Surrogate-model predictions:

ML-r²SCAN+rVV10 with HSE06 band edges predicts that a VN(100) contact to 1L GeS (remark: this method failed a lab check) has a Schottky barrier Φn of 0.52 eV.
ML-DFT (r2SCAN) predicts that monoclinic AgGaMo2O8 in C2/c, monoclinic has a conduction-band effective mass of 2.8 mₑ.
ML-DFT (r2SCAN) predicts that hexagonal CeTiAg in P-62m, hexagonal has a modulus of rigidity of 23.3 GPa.
ML-DD-RSH-CAM with spin-orbit coupling predicts that rhombohedral Mg3CdTe4 in R3m, rhombohedral has a predicted bandgap energy of 2.84 eV.
ML-DFT (r2SCAN) predicts that a monoclinic Y10Ni5Sb3(001) slab in C2, monoclinic has an E_vac − EF of 3.12 eV.
ML-r²SCAN+rVV10 gives the RbF(H2O)2 bilayer (remark: this method failed a lab check) a work of adhesion of 0.551 J m⁻².
ML-r²SCAN+U predicts that Mg5Mo3O(PO4)6 in C2/c has an effective hole mass of 16.4 mₑ.
ML-DFT (PBEsol) predicts that monoclinic Hf3ZrTi16O22 in Pm, monoclinic has a bulk modulus B0 of 215 GPa.